Crystal & Symmetry & Case & Method & Result \\
\hline
Fm-3m Ir(100) on Pmn21 Ag3AsS4(010) & - & - & ML-r2SCAN+rVV10 & shortest distance across the interface 2.3 Å \\
Ti(10$\bar{1}$0) [P6$_3$/mmc]/BaO$_2$H$_2$(10$\bar{1}$) [P2$_1$/c] & - & - & ML-r2SCAN+rVV10 & interface dipole potential step ΔV 2.7 eV \\
BePbGeO5 & C2/c & - & ML-r²SCAN & estimated minimum direct band gap with spin-orbit coupling 1.7 eV \\
(100)-oriented Y$_2$(CO$_3$)$_3$ surface & I2$_1$3, #199 & from the bulk band edges & ML-HSE & EA 1.3 eV \\
Mg$_3$Ta$_2$Ge$_3$TeS$_{12}$O$_6$ & P2$_1$2$_1$2$_1$, #19 & - & ML-r2SCAN+U & v$_t$ 2.3 km s⁻¹ \\
Cs2MgCdP2 & P-4m2 & - & ML-r2SCAN+rVV10 & estimated lowest direct bandgap 1.2 eV \\
TiV$_2$Te$_2$Po$_4$ & Cm, #8 & - & ML-r2SCAN+rVV10 & spin-orbit-corrected formation energy per atom -0.4 eV per atom \\
Ta4CuP & Pmc21 & - & ML-r²SCAN & E-modulus 292 GPa \\
La$_7$Al$_{14}$V$_7$Ru & I$\bar{4}$m2, #119 & - & ML-r²SCAN & negative of the ratio of the real to the imaginary part of the permittivity at 633 nm 0.0 \\
CoPt$_2$CuO$_6$ & R3, #146 & - & ML-r2SCAN+U & lateral contraction ratio ν 0.36 \\
Sc2MgPt4Si & R-3m & - & ML-r²SCAN & reflectivity (550 nm) 52 % \\
Lu$_7$Ga$_2$S$_2$ & Imm2, #44 & - & ML-r²SCAN & interband ε$_2$ at 1.5 eV 20 \\